None of the values below was calculated or measured; each is a machine-learned estimate of what the named method would yield. Some random noise has been added.

Note that the ML-HSE06 binding energy (separated minus paired, all defects neutral) for a pair of adjacent defects in germanium comprising substitutional Ti on the Ge site and F substituting for Ge is about 2.3 eV.
Property: interstitial-to-cluster binding energy; system: an interstitial Fe atom attached to a single N3V defect in germanium (remark: all defects neutral); ML-HSE06 value: 1.9 eV.
Estimated total binding energy for a vacant site bordered by three Mg in substitutional positions in silicon (remark: all defects neutral) (ML-HSE06): 5.2 eV.
If you need the stepwise interstitial binding energy for the defect in silicon made by adding the Mn interstitial to the vacancy-dopant cluster P4V (remark: all defects neutral), ML-HSE06 gives 2.72 eV.
The short answer is that the ML-HSE06 binding energy (neutral pair relative to its separate neutral parts, positive if bound) for a complex of the Bi_Si substitutional defect and the vanadium-on-Ge substitution at nearest-neighbour separation in SiGe, ordered as zinc blende (the real alloy is random) is about 0.88 eV.
The binding energy (separated minus paired, all defects neutral) for the nearest-neighbour pair of Ta at an interstitial site and Al substituting for Ge in germanium, according to ML-HSE06, is about 1.4 eV.
Within ML-HSE06, the overall cluster binding energy (all species neutral, positive when more stable than the fully separated parts) for a dopant-vacancy complex of composition InTe3V in Ge comes to about 7.1 eV.
For the 1NN complex of a single Y atom replacing Ge with the Sc_i defect in SiGe (F-43m) (remark: all defects neutral), ML-HSE06 gives the defect-defect binding energy as 2.54 eV.
With the ML-HSE06 functional, the interstitial-to-cluster binding energy for Li at an interstitial site trapped by a vacancy decorated with one N on adjacent substitutional sites in Ge (remark: all defects neutral) works out to 2.5 eV.
For a complex of a single vanadium interstitial and a substitutional Re atom at nearest-neighbour separation in Ge, we find the ML-HSE06 neutral-state binding energy to be 2.19 eV.
